Machine-learning estimates, not calculations

magnesium oxide (Fm-3m, cubic), V_Mg–V_O by surrogate hybrid DFT (HSE06) -> E_b (V_Mg (q = -1) + V_O (q = +2) ⇌ (V_Mg–V_O) (q = +1), positive means attraction) 1.86 eV
α-tin monoxide (P4/nmm, tetragonal), Fe_Sn–Sc_Sn by estimated hybrid DFT (HSE06) -> E_b (Fe_Sn (q = 0) + Sc_Sn (q = +1) ⇌ (Fe_Sn–Sc_Sn) (q = +1), positive means attraction) 0.28 eV